# Machine-learning estimates for materials that may not exist (not first-principles results)

Within ML-HSE06+SOC, In0.5Al0.5As/In0.0625Al0.3125Ga0.625As0.125Sb0.875 on GaSb(110) (remark: this method failed a lab check) is found to have an electron barrier from the first layer into the second of 0.66 eV. orthorhombic Ba7 Ge7 Hf3 In1 N19 [Cmce] was studied in ML-r2SCAN meta-GGA, where its shear modulus equals 59 GPa.